Estimated by a model fitted to DFT

crystal, theory, work of separation [J/m²]
F-43m GaP(110) on Pnma La2TiO5(001), ML-estimated r2SCAN+rVV10, 1.5
P4/mmm SrNb4O6 (001) with an I4_1md NbAs (103) overlayer, ML-estimated r2SCAN+rVV10, 1.3